formula & method & remark & energy of formation [eV per atom] \\
\hline
amorphous H40Si14B21N25 (density 2.934 g/cm³) & ML-r²SCAN+rVV10 & a learned potential made the glass & -0.3 \\
amorphous Mo47Sn34In19 oxide & ML-r²SCAN+rVV10 & a learned potential made the glass & -2.0 \\
amorphous 45.8TiO2-26.8PbO-11.7Y2O3-15.6SiO2 (mol%) & ML-r²SCAN+rVV10 & a learned potential made the glass & -3.1 \\
amorphous Si0.53B0.47O0.74N0.683 & ML-r²SCAN+rVV10 & a learned potential made the glass & -1.8 \\
amorphous Ge12Se66Sn22 & ML-r²SCAN+rVV10 & a learned potential made the glass & -0.2 \\
amorphous 70.6TiO2-17.6La2O3-11.8PbO (mol%) & ML-r²SCAN+rVV10 & a learned potential made the glass & -3.4 \\
amorphous 89.5SiO2-10.5K2O (mol%) & ML-r²SCAN+rVV10 & a learned potential made the glass & -2.9 \\
amorphous Ag31Ge14Sb19Te36 & ML-r²SCAN+rVV10 & a learned potential made the glass & 0.1 \\
amorphous Hf0.72Si0.28O1.217N0.522 & ML-r²SCAN+rVV10 & a learned potential made the glass & -2.9 \\
amorphous 41.8Ta2O5-58.2GeO2 (mol%) & ML-r²SCAN+rVV10 & a learned potential made the glass & -2.5 \\
amorphous Si38Ta38Zr24 oxide & ML-r²SCAN+rVV10 & a learned potential made the glass & -3.1 \\
amorphous Hf0.85Ca0.15O0.705N0.763 & ML-r²SCAN+rVV10 & a learned potential made the glass & -2.6 \\
amorphous 80Y2O3-20Al2O3 (mol%) & ML-r²SCAN+rVV10 & a learned potential made the glass & -3.7 \\
amorphous Si0.76Zr0.24O0.878N0.748 & ML-r²SCAN+rVV10 & a learned potential made the glass & -2.2 \\
amorphous W35Fe31B34 & ML-r²SCAN & a learned potential made the glass & 0.1 \\
amorphous Ta35Hf31Al25Zr9 oxide & ML-r²SCAN+rVV10 & a learned potential made the glass & -3.3 \\